# Values estimated by a neural network for possibly hypothetical materials (not first-principles results)

compound & method & remark & hole barrier from the first layer into the second [eV] \\
\hline
interface of Ba$_{0.5}$Sr$_{0.5}$HfO$_{3}$ with LaScO$_{3}$, pseudomorphic on BiScO$_{3}$(001) & an ML model of a dielectric-dependent hybrid+SOC & this method failed a lab check & -0.5 \\
β-AlIn0.5Ga0.5O3/β-AlGaO3 on β-AlIn0.5Ga0.5O3(−201) & an ML model of a dielectric-dependent hybrid+SOC & this method failed a lab check & 0.3 \\
interface of Ba$_{0.5}$Sr$_{0.5}$TiO$_{3}$ with NaSbO$_{3}$, pseudomorphic on PbSnO$_{3}$(001) & an ML model of a dielectric-dependent hybrid+SOC & this method failed a lab check & 0.8 \\
interface of BaHf$_{0.25}$Ti$_{0.75}$O$_{3}$ with SrSn$_{0.25}$Ti$_{0.75}$O$_{3}$, pseudomorphic on KTaO$_{3}$(001) & an ML model of a dielectric-dependent hybrid+SOC & this method failed a lab check & 0.0 \\
β-In0.5Ga1.5O3/β-AlIn0.5Ga0.5O3 on β-Al1.25Ga0.75O3(010) & an ML model of a dielectric-dependent hybrid+SOC & this method failed a lab check & 0.1 \\
interface of YInO$_{3}$ with KNbO$_{3}$, pseudomorphic on K$_{0.5}$Na$_{0.5}$TaO$_{3}$(001) & an ML model of a dielectric-dependent hybrid+SOC & this method failed a lab check & 0.1 \\
interface of PbTiO$_{3}$ with Ca$_{0.5}$Pb$_{0.5}$ZrO$_{3}$, pseudomorphic on BaTiO$_{3}$(001) & an ML model of a dielectric-dependent hybrid+SOC & this method failed a lab check & 0.0 \\
interface of PbTiO$_{3}$ with BiScO$_{3}$, pseudomorphic on NdScO$_{3}$(001) & an ML model of a dielectric-dependent hybrid+SOC & this method failed a lab check & 0.3 \\
interface of Ca$_{0.5}$Pb$_{0.5}$TiO$_{3}$ with SrZrO$_{3}$, pseudomorphic on SrTiO$_{3}$(001) & an ML model of a dielectric-dependent hybrid+SOC & this method failed a lab check & 1.8 \\
interface of NaNb$_{0.25}$Sb$_{0.75}$O$_{3}$ with PbSnO$_{3}$, pseudomorphic on LaAl$_{0.5}$Y$_{0.5}$O$_{3}$(001) & an ML model of a dielectric-dependent hybrid+SOC & this method failed a lab check & -1.0 \\
interface of PbTiO$_{3}$ with Sr$_{0.5}$Pb$_{0.5}$SnO$_{3}$, pseudomorphic on PbHf$_{0.75}$Ti$_{0.25}$O$_{3}$(001) & an ML model of a dielectric-dependent hybrid+SOC & this method failed a lab check & 0.6 \\
interface of PbHf$_{0.75}$Sn$_{0.25}$O$_{3}$ with LaLuO$_{3}$, pseudomorphic on Sr$_{0.5}$Pb$_{0.5}$ZrO$_{3}$(001) & an ML model of a dielectric-dependent hybrid+SOC & this method failed a lab check & 0.2 \\